Compound & Symmetry & System & Functional & Remark & Result \\
\hline
SrAg4Au & F-43m & - & ML-r2SCAN & - & formation energy -0.23 eV per atom \\
FeVSi & Pnma, orthorhombic & paired Fe-on-V and V-on-Fe antisites, charge: 0 & ML-r2SCAN & - & energy to exchange two nearby atoms 1.14 eV \\
orthorhombic AgCd$_{2}$GaS$_{4}$(100)/cubic Si(110) interface & - & - & ML-r2SCAN+rVV10 with HSE06 band edges & - & valence offset (film less substrate) -1.28 eV \\
In$_{3}$Sc$_{3}$P$_{2}$O$_{8}$ & C2, monoclinic & - & ML-r2SCAN & - & electronic permittivity 6.59 \\
HfN(100) contact to ML MoSSe (S side down) & - & - & ML-r2SCAN+rVV10 & - & unrelaxed work of separation 1.66 J/m² \\
HgMgTe (Hg fraction 0.3125)/Cd$_{0.6875}$Mg$_{0.3125}$Se$_{0.125}$Te$_{0.875}$ grown on CdTe(001) & - & - & ML-HSE06 + spin-orbit coupling & this method failed a lab check & electron barrier from the first layer into the second 0.04 eV \\
Ag$_{3}$Co$_{15}$Al$_{3}$ScGe$_{19}$ & P$\bar{4}$m2, tetragonal & - & ML-r2SCAN, quasi-harmonic to first order & - & mean linear thermal expansion at 300 K by r2SCAN 12.0 10⁻⁶/K \\
orthorhombic PbZrO$_{3}$(001) with a cubic NaCl(100) overlayer & - & - & ML-r2SCAN+rVV10 & this method failed a lab check & work of separation 1.03 J/m² \\
amorphous AlInO3 on 4H-SiC & - & - & ML-r2SCAN with hybrid band edges & a learned potential made the glass; this method failed a lab check & electron barrier -1.37 eV \\
FeTi2O & Cmmm & (001) surface & ML-r2SCAN & - & work function 3.69 eV \\
Zn$_{2}$SiO$_{4}$ & Fddd, orthorhombic & - & ML-r2SCAN & - & static dielectric constant 8.5 \\
Sn$_{2}$CdAs$_{2}$ & Pc, monoclinic & - & ML-r2SCAN+rVV10 & - & formation energy -0.11 eV per atom \\
tetragonal Ba$_{3}$In$_{2}$O$_{6}$(001)/hexagonal CaGa$_{2}$As$_{2}$(0001) interface, fit 2 & - & - & ML-r2SCAN+rVV10 with HSE06 band edges & - & valence offset (film less substrate) -2.47 eV \\
Li$_{2}$Na$_{2}$N$_{3}$ & I4$_{1}$/amd, tetragonal & - & ML-vdW-DF3-opt2 & - & estimated band gap 0.00 eV \\
SiGe (Ge fraction 0.09375)/Hg$_{0.4375}$Zn$_{0.5625}$S$_{0.875}$Se$_{0.0625}$Te$_{0.0625}$ grown on GaAs(001) & - & - & ML-HSE06 + spin-orbit coupling & this method failed a lab check & hole barrier from the first layer into the second 0.70 eV \\
AlF$_{3}$ & P4/nmm, tetragonal & O-for-F substitution (O$_{\mathrm{F}}$) & ML-HSE06 & further charges may be stable & transition level above valence band (+1/0) 1.75 eV \\
Co$_{8}$FeCa$_{3}$SiB$_{5}$ & P$\bar{6}$m2, hexagonal & - & ML-r2SCAN & - & formation energy -0.27 eV per atom \\
tetragonal CaHBr(001) with a rhombohedral Bi$_{2}$Te$_{3}$(0001) overlayer & - & - & ML-r2SCAN+rVV10 & this method failed a lab check & work of separation 0.19 J/m² \\
amorphous La$_{0.4}$Al$_{0.27}$W$_{0.2}$Hf$_{0.13}$O$_{1.865}$ & - & - & ML-r2SCAN+rVV10 & a learned potential made the glass & Young's modulus 83 GPa \\
Cd$_{13}$PbLi$_{2}$O$_{16}$ & I$\bar{4}$2m, tetragonal & - & ML-r2SCAN & - & formation energy -1.25 eV per atom \\
amorphous Si88Hf12 oxide & - & - & ML-r2SCAN & a learned potential made the glass & static dielectric constant 4.62 \\
FeYO$_{3}$ & R3c, rhombohedral & - & ML-HSE06 & - & static dielectric constant 22.3 \\
AlGaAg$_{2}$O$_{4}$ & P$\bar{3}$m1, trigonal & Ti-for-Al substitution (Ti$_{\mathrm{Al}}$) & ML-r2SCAN with HSE06 band edges & further charges may be stable & transition level above valence band (0/-1) 2.93 eV \\
CoPSe$_{3}$ (2L) & - & - & ML-r2SCAN+rVV10 & this method failed a lab check & work of separation 0.296 J/m² \\
LaGa$_{0.75}$Sc$_{0.25}$O$_{3}$/K$_{0.5}$Na$_{0.5}$NbO$_{3}$ grown on SrTiO$_{3}$(001) & - & - & an ML model of a dielectric-dependent hybrid + spin-orbit coupling & this method failed a lab check & hole barrier from the first layer into the second -0.06 eV \\
amorphous strontium silicon tantalum oxynitride (Si/(Sr+Si+Ta) = 0.44, Ta/(Sr+Si+Ta) = 0.09, N/(N+O) = 0.16) & - & - & an ML model of a learned potential & - & density 4.12 g/cm³ \\
CaZn12 & I4/mmm & - & ML-r2SCAN & - & resistivity at 300 K 9.6 μΩ cm \\
Sn$_{2}$PS$_{3}$N$_{5}$F$_{8}$(100) slab & P2$_{1}$, monoclinic & - & ML-r2SCAN & - & ionization potential 7.86 eV \\
TaSb3O8 & Pc & - & ML-r2SCAN & without LO-TO splitting & highest zone-center phonon frequency 884 cm⁻¹ \\
ZnCdSe (Zn fraction 0.4375)/ZnSTe (Te fraction 0.5625) grown on Zn$_{0.625}$Cd$_{0.375}$Se(001) & - & - & ML-HSE06 + spin-orbit coupling & this method failed a lab check & electron barrier from the first layer into the second 0.84 eV \\
amorphous lanthanum silicon yttrium tantalum oxynitride (Si/(La+Si+Y+Ta) = 0.39, Y/(La+Si+Y+Ta) = 0.06, Ta/(La+Si+Y+Ta) = 0.05, N/(N+O) = 0.15) & - & - & an ML model of a learned potential & - & density 5.18 g/cm³ \\
Al$_{3}$CdSb$_{3}$Te & Pmm2, orthorhombic & - & ML-r2SCAN & - & static dielectric constant 11.5 \\